Estimated by a model fitted to DFT

We ran ML-estimated HSE06 on interstitially diffusing As carrying total charge +3 in HfO2 (polar orthorhombic) and found that its migration energy is 2.27 eV.